Estimates from a network trained on simulations for possibly hypothetical materials (not first-principles results)

[ML-DFT-r2SCAN] CoMn2ZrGe3 (space group P4/nmm, No. 129): modulus of rigidity = 77 GPa
[ML-DFT-HSE06] DyAgCaF6 (space group Pc, No. 7): electronic dielectric constant = 2.33
[an ML model of a dielectric-dependent hybrid + spin-orbit coupling] β-Ga0.75Al1.25O3/β-Ga1.5Al0.5O3 heterojunction grown on β-Al1.25In0.25Ga0.5O3(−201) (remark: this method failed a lab check): ΔE_c (β-Al0.5Ga1.5O3 relative to β-Al1.25Ga0.75O3) = -0.71 eV
[ML-DFT-r2SCAN] amorphous SiO2/HfO2 with an oxide layer of 75% Nb and 25% Ga (remark: a learned potential made the glass; this method failed a lab check; the HfO2 is largely crystalline): V_th shift = -0.093 V
[ML-DFT-r2SCAN] SiRhAsO (space group P4/nmm, No. 129): estimated electronic band gap = 0.00 eV
[ML-DD-RSH-CAM] PbBi2Zr2CO10 (space group C2/m, No. 12), hydrogen interstitial (H_i) (remark: further charges may be stable): trap level E_t − E_v (-1/0) = 3.90 eV
[ML-DFT-HSE06] glassy Si0.84Al0.09Ti0.07O1.96 (remark: a learned potential made the glass): estimated E_g including tail states = 5.00 eV
[ML-GW (G0W0 from r2SCAN)] V4ScY3Ba2O18 (space group P-1, No. 2): estimated electronic band gap = 5.76 eV
[ML-r2SCAN+rVV10] Be(0001) on IrO2(101) (rutile structure) (remark: this method failed a lab check): ideal work of separation (W_sep) = 4.01 J m⁻²
[ML-DFT-HSE06] Sn2CdO2BrCl (space group Cm, No. 8): estimated electronic band gap = 2.81 eV
[ML-DFT-r2SCAN] Ge7Ga3 (space group C2/m, No. 12): plasma energy = 2.66 eV
[ML-DFT-r2SCAN] Ag2In2SnTe6 (space group Amm2): hole effective mass = 0.53 m_0
[ML-DFT-r2SCAN] AlNi2B (space group C2/c, No. 15): estimated electronic band gap = 0.00 eV
[ML-HSE06+D3] Sn2PS2 (space group P3m1): estimated electronic band gap = 0.00 eV
[ML-DFT-HSE06] MoMgGeO4 (space group Pnma, No. 62): electronic dielectric constant = 4.70
[ML-DFT-r2SCAN] Pb3SnO8(001) (space group Immm, No. 71), from the bulk band edges: ionisation energy = 7.60 eV